One useful number: Rb2Ba3S4 has an ML-estimated energy gap of 3.48 eV. IIRC the ML-estimated band gap of RbAs(SO4)2 is around 6.0 eV.